ML-r2SCAN predicts that Ba2Cu4Si3P (space group P4mm) has a L* of 69.7. ML-r2SCAN gives Sc9TiNbIr6W (space group P63mc) a L* of 76.7. ML-r2SCAN gives CuRhAg (space group P4/nmm) a L* of 87.6. ML-r2SCAN gives Ta3SiC (space group Cmcm) a L* of 78.0. ML-r2SCAN predicts that Zr3SiHf (space group F-43m) has a L* of 78.1. ML-r2SCAN gives SrTiGe4 (space group Amm2) a L* of 77.4. ML-r2SCAN predicts that thorium mononitride (space group Pm-3m) has a L* of 65.8. ML-r2SCAN predicts that Sn2Pd5Pt5 (space group P-6m2) has a L* of 82.6. ML-r2SCAN gives Ta2V3Mo3 (space group Immm) a L* of 81.4. ML-r²SCAN+U predicts that CuNi7O12 (space group Im-3) has a L* of 63.0. ML-r2SCAN gives ZnMg6Au (space group P4/mmm) a L* of 93.8. ML-r2SCAN gives NbRhB3 (space group P6/m) a L* of 78.4. ML-r2SCAN gives WRhZn (space group P4/nmm) a L* of 82.4. ML-r2SCAN predicts that ScPd2Sb (space group I4/mmm) has a L* of 78.3. ML-r2SCAN predicts that BaRhIn (space group Pnma) has a L* of 79.3. ML-r2SCAN predicts that Y2RhNiZn6 (space group Fm-3m) has a L* of 75.1. ML-r2SCAN gives O5NiAl4 (space group P4/mmm) a L* of 61.0. ML-r²SCAN+rVV10 gives PtBiIn4 (space group Amm2) a L* of 86.1. ML-r2SCAN gives UNb2Fe3B8 (space group P-4) a L* of 77.8. ML-r²SCAN+rVV10 predicts that CaLiPtZr (space group R3m) has a L* of 74.6. ML-r2SCAN predicts that Sr3GaHGe2 (space group Imm2) has a L* of 69.5. ML-r2SCAN predicts that ScMgTi (space group P4/nmm) has a L* of 82.8. ML-r2SCAN gives Fe6Sn2N (space group Fm-3m) a L* of 77.5. ML-r2SCAN gives PdIr2In2 (space group R-3m) a L* of 79.8.